formula	space group	method	Young's modulus [GPa]
hexagonal Sc4As6O21	P-62c	ML-r2SCAN meta-GGA	86
Mg16Ga7CuSnPd7	P1	ML-r2SCAN meta-GGA	95
monoclinic Sn2Au6K	C2/m	ML-r2SCAN meta-GGA	40.1
orthorhombic In2Au2Ba	Pnma	ML-r2SCAN meta-GGA	48.5